Calculated results with some random noise added

According to approximate HSE, a defect pair of Si incorporated on the Hf sublattice and Si incorporated on the Hf sublattice in ordered Hf₀.₅Zr₀.₅O₂ in Pc (ordered mixed crystal) (remark: some electrons of Si_Hf–Si_Hf(-2) may be the host's own; some electrons of Si_Hf(-2) may be the host's own) has a binding energy (positive if they attract) (Fermi level at the conduction band's bottom) of -0.49 eV.
According to approximate HSE, a defect pair of F incorporated on the O sublattice and Ga incorporated on the Zr sublattice in m-zirconium(IV) oxide has a binding energy (positive if they attract) (between neutral defects) of 5.02 eV.
According to approximate HSE, Ga on In's site next to a vacancy of In in bixbyite In2O3 in Ia-3 has a binding energy (positive if they attract) (Ga_In(0) + v_In(-1) → Ga_In–v_In(-1)) of 1.05 eV.
According to approximate HSE, a defect pair of N incorporated on the O sublattice and Ti incorporated on the Hf sublattice in ferroelectric orthorhombic hafnium(IV) oxide has a binding energy (positive if they attract) (N_O(-1) + Ti_Hf(-1) → N_O–Ti_Hf(-2)) of -0.14 eV.
According to approximate HSE, a defect pair of a Si antisite on the N site and a N-site vacancy in beta-trisilicon tetranitride has a binding energy (positive if they attract) (Si_N(+2) + v_N(+1) → Si_N–v_N(+3)) of -0.38 eV.
At the approximate HSE level, Ca on Ga's site next to Sc on Ga's site in wurtzite GaN in P63mc shows a binding energy (positive if they attract) (Ca_Ga(-1) + Sc_Ga(0) → Ca_Ga–Sc_Ga(-1)) of 0.08 eV.
At the approximate HSE level, a defect pair of the H interstitial and the H interstitial in tetragonal germanium(IV) oxide shows a binding energy (positive if they attract) (between neutral defects) of -0.55 eV.
At the approximate HSE level, a defect pair of P incorporated on the C sublattice and the O interstitial in 4H-carborundum in P6₃mc (remark: P_C–O_i(+1) is lower with its parts further apart) shows a binding energy (positive if they attract) (P_C(+1) + O_i(0) → P_C–O_i(+1)) of -0.04 eV.
According to approximate HSE, a defect pair of N incorporated on the O sublattice and P incorporated on the Si sublattice in hafnon (hafnium(IV) silicate) (remark: N_O–P_Si(+6) may not be converged; the host may rearrange around N_O–P_Si(+6); N_O(+5) may not be converged; the host may rearrange around N_O(+5)) has a binding energy (positive if they attract) (Fermi level at the valence band's top) of -1.33 eV.
At the approximate HSE level, F on O's site next to Ga on Sn's site in alpha-SnO in P4/nmm shows a binding energy (positive if they attract) (Fermi level at the conduction band's bottom) of 0.22 eV.
At the approximate HSE level, a defect pair of Li incorporated on the Al sublattice and Li incorporated on the Al sublattice in w-aluminium nitride (remark: Li_Al–Li_Al(-4) may not be converged; Li_Al–Li_Al can rearrange into a lower defect) shows a binding energy (positive if they attract) (Li_Al(-2) + Li_Al(-2) → Li_Al–Li_Al(-4)) of -2.21 eV.
At the approximate HSE level, F on O's site next to Fe on Ga's site in beta-Ga2O3 in C2/m shows a binding energy (positive if they attract) (F_O(+1) + Fe_Ga(+1) → F_O–Fe_Ga(+2)) of -0.17 eV.